Rough figures, taken from calculations and perturbed at random

approximate HSE06 predicts that a complex of a vacant O site and a H_i interstitial in HfO2 in Pca21 (remark: the atom fills the vacancy) has a transition level for +3/+1 relative to the VBM of 2.41 eV.
approximate HSE06 gives one F atom in an interstitial position and a single Sc atom replacing Zr side by side in monoclinic ZrO2 (remark: Sc_Zr–F_i(0) can rearrange into a lower defect; the host may rearrange around Sc_Zr–F_i(0); Sc_Zr–F_i can rearrange into a lower defect; the host may rearrange around F_i(0); F_i can rearrange into a lower defect) a binding energy (positive if they attract) (between neutral defects) of 1.07 eV.
approximate HSE06 gives the nearest-neighbour pair of La substituting for Al and substitutional Cl on the O site in alpha-Al2O3 in R-3c (remark: Cl_O–La_Al(-1) has rearranged away from the named sites; the host may rearrange around Cl_O–La_Al(-1); the host may rearrange around Cl_O(-1)) a binding energy (positive if they attract) (Cl_O(-1) + La_Al(0) → Cl_O–La_Al(-1)) of 1.01 eV.
approximate HSE06 predicts that Sb at a Si site next to a Si interstitial in silicon has a binding energy of the complex formed via Sb_Si(+1) + Si_i(+1) → Sb_Si–Si_i(+2) of -0.13 eV.
approximate HSE06 predicts that B substituting for Si next to Cl on the C site in 4H-SiC in P63mc has a stabilization energy of the pair in B_Si(-1) + Cl_C(+1) → B_Si–Cl_C(0) of 1.82 eV.
approximate r2SCAN gives the interstitial Ta atom, q = +2 in HfZrO4 (ordered ferroelectric, unpaired electrons: 1) a kinetic barrier to long-range diffusion (along [0 0 1]) of 2.62 eV.